{"compound": "BiAlTeO6", "space_group": "P-31c", "method": "ML-r²SCAN", "estimated lowest direct energy gap with spin–orbit effects [eV]": 2.67}